Estimated by a model fitted to DFT

Within ML-estimated r2SCAN+rVV10, hexagonal MgB2(10-11) on trigonal CaO2H2(0001) (remark: this method failed a lab check: work of separation) is found to have a work of separation of 0.46 J/m². Within ML-estimated r2SCAN+rVV10, tetragonal CuAu(110) on rhombohedral Bi(0001) is found to have a work of separation of 1.16 J/m². Within ML-estimated r2SCAN+rVV10, α-Al(110) on monoclinic TaS3(10-1) is found to have a work of separation of 0.62 J/m². Within ML-estimated r2SCAN+rVV10, the Al3Sc(111)/B-terminated ScB2(0001) interface (remark: this method has passed no lab check, and failed one on pairs that react) is found to have a work of separation of 4.13 J/m². Within ML-estimated r2SCAN+rVV10, wurtzite-derived Mg2PN3(100) on α-Mg3Sb2(10-11) is found to have a work of separation of 0.98 J/m². Within ML-estimated r2SCAN+rVV10, Fd-3m LaMg2(111) on Fm-3m ZrO2(111) (remark: this method failed a lab check: work of separation) is found to have a work of separation of 1.34 J/m². Pm-3n Nb3Te(111) on Pm-3m RuAl(111) was studied in ML-estimated r2SCAN+rVV10, where its work of separation equals 6.07 J/m². Within ML-estimated r2SCAN+rVV10, fcc Pb(100) on orthorhombic Co2Si(100) is found to have a work of separation of 2.66 J/m².